Predictions of a model fitted to DFT for real and hypothetical materials (not first-principles results).

C7 Ta12 (P31m) by ML-r2SCAN, from the Fermi surface -> average Drude plasma frequency 2.37 eV
Au1 Cu1 Ge2 Mg16 Pt2 (I4mm) by ML-r2SCAN -> Drude plasma frequency 4.53 eV
Ir1 Pd2 S6 Te3 W2 (Fmm2) by ML-r2SCAN+rVV10 -> Drude plasma frequency 1.81 eV
Pd6GaBi2 (C2/m) by ML-r2SCAN -> Drude plasma frequency 4.45 eV
Au5 Ge2 Nb2 (C2/m) by ML-r2SCAN+rVV10 -> Drude plasma frequency 3.47 eV
Be1 Ru4 Si3 (I4/mmm) by ML-r2SCAN -> Drude plasma frequency 6.64 eV
Ga1 S1 Se4 Y6 (P3̄m1) by ML-r2SCAN+rVV10 -> Drude plasma frequency 3.37 eV
Cr3Pd13 (P-6m2) by ML-r2SCAN -> Drude plasma frequency 3.30 eV
Mg4 Ni1 Sn1 (I4₁/amd) by ML-r2SCAN -> Drude plasma frequency 4.12 eV
Mn2 P1 V2 (R3̄m) by ML-r2SCAN -> Drude plasma frequency 3.15 eV
Ag1 Al1 Co2 (P4/mmm) by ML-r2SCAN -> Drude plasma frequency 5.18 eV
S2 Sn3 Zr6 (C2/m) by ML-r2SCAN -> Drude plasma frequency 2.53 eV